Estimated by a model fitted to DFT

1. Mo (space group Im-3m), Be migration by the vacancy mechanism, bcc, on Mo's site, paired with a vacancy of Mo: estimated r²SCAN migration barrier 1.38 eV
2. baddeleyite (ZrO2), pair made of a substitutional As impurity at the O site and interstitial H (As(O)–H(i)): ML-HSE06 binding energy (positive if they attract) (Fermi level at the host's own trapped hole's level) -0.79 eV
3. sapphire (Al2O3), pair made of a substitutional As impurity at the O site and a substitutional Ca impurity at the Al site (As(O)–Ca(Al)): ML-HSE06 (remark: shallow levels aren't counted) transition level above valence band (-1/-2) 4.35 eV
4. zircon (ZrSiO4), pair made of a substitutional W impurity at the Si site and interstitial Cl (W(Si)–Cl(i)): ML-HSE06 binding energy (positive if they attract) (W_Si(-2) + Cl_i(-1) → W_Si–Cl_i(-3)) 0.42 eV